Learned estimates of DFT results:

Calculations on LiVSiO4 [I4mm] with ML-r²SCAN+U yield a shear modulus of 101 GPa. With ML-r²SCAN+rVV10, we obtain for melt-quenched amorphous Bi2O3–SnO2–WO3 (81.8 mol% Bi2O3, 14.5 mol% SnO2, 3.6 mol% WO3) (remark: a learned potential made the glass) a density of 8.21 g/cm³. With ML-r2SCAN meta-GGA, we obtain for the crystalline Ta3MoC4/a-HfSiO4 interface (remark: a learned potential made the glass; this method failed a lab check) an effective work function of 4.41 eV. Calculations on monoclinic K2SnAs2 [No. 14] with ML-HSE06 hybrid DFT yield an estimated band gap of 1.48 eV. Calculations on amorphous Si20Sb19Se61 with ML-r²SCAN+rVV10 (remark: a learned potential made the glass) yield a Young's modulus of 14.9 GPa. Calculations on the Li interstitial in rhombohedral CdInAsS [No. 160] with ML-r²SCAN+rVV10 with HSE06 band edges (remark: further charges may be stable) yield a transition level above valence band (+1/0) of 0.91 eV. Calculations on cubic Sc2Ni [No. 227] with ML-r2SCAN meta-GGA (remark: without LO-TO splitting) yield a highest zone-center phonon frequency of 271 cm⁻¹. With ML-r²SCANh, we obtain for orthorhombic B16As8P7N [No. 47] a formation energy of -0.25 eV per atom. Calculations on the (111) surface of orthorhombic SrPd9Ir2 [No. 69] with ML-r2SCAN meta-GGA yield a surface energy of 1.53 J/m². Calculations on La5SbP4 [C2/m] with ML-r²SCAN+rVV10 (remark: without LO-TO splitting) yield a highest zone-center phonon frequency of 253 cm⁻¹. With ML-r²SCAN+rVV10 with HSE06 band edges, we obtain for cubic ScPt(110)/trigonal TiS2(0001) (remark: this method failed a lab check) an electron barrier of 0.21 eV. Calculations on Pnma Na2S5(011) on P42/mnm TiO2(100) with ML-r²SCAN+rVV10 with HSE06 band edges yield a valence offset (film less substrate) of 2.11 eV.